Approximate values from a learned model for materials that may not exist

Compound & Symmetry & Theory & Plasma frequency ω_p [eV] \\
\hline
Rh5Pd4Sr & P4/mmm, #123 & ML-DFT (r2SCAN) & 4.9 \\